{"compound": "Zr₁₁PO₂₄", "space_group": "Pmm2", "method": "ML-r2SCAN+U and HSE06", "longitudinal piezoelectric g constant maximised over direction [mV m/N]": 89}
{"compound": "Sr₃GeS₄", "space_group": "Pmn2₁", "method": "ML-r2SCAN+rVV10 and r2SCAN", "longitudinal piezoelectric g constant maximised over direction [mV m/N]": 89}